Machine-learning estimates for materials that may not exist (not simulated directly)

## BaB<sub>5</sub>O<sub>7</sub>N (P2<sub>1</sub>)
ML-DFT-r2SCAN results
remark: without LO-TO splitting
highest-frequency Γ mode without LO–TO splitting: 1451 cm^-1

## PdAg<sub>4</sub>Au<sub>7</sub> intermetallic (P2/m)
ML-DFT-r2SCAN results
remark: without LO-TO splitting
highest-frequency Γ mode without LO–TO splitting: 184 cm^-1

## K<sub>3</sub>B<sub>6</sub>O<sub>10</sub>Cl (R3m)
ML-DFT-r2SCAN results
remark: without LO-TO splitting
highest-frequency Γ mode without LO–TO splitting: 1436 cm^-1

## Fr<sub>4</sub>BaBe<sub>6</sub>TeS<sub>11</sub> (P3m1)
ML-r2SCAN+rVV10 results
remark: without LO-TO splitting
highest-frequency Γ mode without LO–TO splitting: 739 cm^-1

## HfScAlFe5 (P6/mmm)
ML-DFT-r2SCAN results
remark: without LO-TO splitting
highest-frequency Γ mode without LO–TO splitting: 387 cm^-1

## thallium mercury sulfide Tl<sub>2</sub>HgS<sub>2</sub> (P-1)
ML-r2SCAN+rVV10 results
remark: without LO-TO splitting
highest-frequency Γ mode without LO–TO splitting: 307 cm^-1

## Zn3GaAg6Hg3F15 (Pc)
ML-DFT-r2SCAN results
remark: without LO-TO splitting
highest-frequency Γ mode without LO–TO splitting: 513 cm^-1

## BaLaMgAsO6 (P42/mmc)
ML-DFT-r2SCAN results
remark: without LO-TO splitting
highest-frequency Γ mode without LO–TO splitting: 744 cm^-1

## lanthanum titanium oxide La<sub>12</sub>TiO<sub>20</sub> (P-3)
ML-DFT-HSE06 results
remark: without LO-TO splitting
highest-frequency Γ mode without LO–TO splitting: 639 cm^-1

## LaZrFe<sub>2</sub>SnO<sub>7</sub> (P-1)
ML-r2SCAN+U results
remark: without LO-TO splitting
highest-frequency Γ mode without LO–TO splitting: 670 cm^-1

## niobium aluminum cobalt silicide NbAl<sub>4</sub>Co<sub>7</sub>Si<sub>8</sub> (C2)
ML-DFT-r2SCAN results
remark: without LO-TO splitting
highest-frequency Γ mode without LO–TO splitting: 483 cm^-1

## Mg<sub>2</sub>SiO<sub>4</sub> (Pnma)
ML-r2SCAN0 results
remark: without LO-TO splitting
highest-frequency Γ mode without LO–TO splitting: 1020 cm^-1